a-Ge-Se-As (30 at.% Se and 14 at.% As, balance Ge) | ML-r²SCAN+rVV10 (remark: a learned potential made the glass) | density: 4.9 g/cc
amorphous boron potassium calcium sodium oxide (B0.39K0.29Ca0.22Na0.1O) | ML-r²SCAN+rVV10 (remark: a learned potential made the glass) | density: 2.6 g/cc
a-Bi-Si-Te (34 at.% Si and 29 at.% Te, balance Bi) | ML-r²SCAN+rVV10 (remark: a learned potential made the glass) | density: 5.7 g/cc
a-B-Al-La-O (cation ratio B:Al:La = 66:18:16) | ML-r²SCAN+rVV10 (remark: a learned potential made the glass) | density: 3.2 g/cc
amorphous Ta-Cu-P alloy (35 at.% Cu and 17 at.% P, balance Ta) | ML-r2SCAN (remark: a learned potential made the glass) | density: 12.7 g/cc
a-Sb-Te-In (41 at.% Te and 11 at.% In, balance Sb) | ML-r²SCAN+rVV10 (remark: a learned potential made the glass) | density: 6.0 g/cc
amorphous hafnium zirconium magnesium oxide (Hf0.52Zr0.41Mg0.07O1.93) | ML-r²SCAN+rVV10 (remark: a learned potential made the glass) | density: 7.5 g/cc
a-Si-Mg-Ta-O (cation ratio Si:Mg:Ta = 88:8:4) | ML-r²SCAN+rVV10 (remark: a learned potential made the glass) | density: 2.5 g/cc